Estimates for ideal, clean interfaces

We ran estimated r2SCAN+rVV10 on tantalum nitride (112̄0) (P6̄2m) on barium stannate (100) (remark: this method failed a lab check: work of separation) and found that its W_sep is 1.7 J/m². We ran estimated r2SCAN+rVV10 on magnesium(0001) bonded to lead tungstate (101) (remark: this method failed a lab check: a work of adhesion's change between two substrates) and found that its W_sep is 0.6 J/m². We ran estimated r2SCAN+rVV10 on molybdenum(110) on Na₂PtO₂(001) (remark: this method failed a lab check: work of separation) and found that its W_sep is 1.4 J/m². When Cmcm NiB(010) on Fm-3m LaSe(100) is calculated with estimated r2SCAN+rVV10, the W_sep is 1.9 J/m².